These calculated values have been blurred a little, so none is exact.

For the φBp of ScRh in contact with GaAs(001) (remark: this method failed its lab check), approximate r2SCAN with HSE06 band edges yields 1.0 eV.
Estimated φBp for largely disordered Ba on ZrO2, with 2 interfacial O atoms per nm² (remark: a learned potential made the glass; doubtful) (approximate r2SCAN with HSE06 band edges): 4.20 eV.
[approximate r2SCAN with hybrid band edges] The valence band step from Hf0.7Al0.3O1.85 to GaN for Hf0.7Al0.3O1.85/GaN (remark: a learned potential made the glass) is 0.84 eV.
The approximate r2SCAN with HSE06 band edges φBp for Ru2B3 in contact with AlN(10-10) (remark: this method failed its lab check) is 2.5 eV.
The table lists the approximate r2SCAN+rVV10 with HSE06 band edges φBp for TaTe4(100) (P4/mcc)/C(111) (Fd-3m) (remark: this method failed a lab check: a barrier's change between two metals on one substrate) as about 1.57 eV.
In this work, the φBp for Zr2Pd in contact with Si(110) (remark: this method failed its lab check) at the approximate r2SCAN with HSE06 band edges level is about 1.1 eV.
Approximate r2SCAN with HSE06 band edges puts the φBp for Nb3Ga2 in contact with c-BN(001) (remark: this method failed its lab check) at 1.87 eV.
The φBp obtained with approximate r2SCAN with HSE06 band edges for Pt2Ga3 in contact with InAlAs2(001) (remark: this method failed its lab check) is about 1.1 eV.
Turning to Ir on AlGaN2(0001) (remark: this method failed its lab check), the approximate r2SCAN with HSE06 band edges φBp amounts to 1.0 eV.
The approximate r2SCAN+rVV10 with HSE06 band edges result for the φBp of Ra(100) (Im-3m)/CaZnF4(001) (I4_1/a) (remark: this method failed a lab check: a barrier's change between two metals on one substrate) is 6.98 eV.
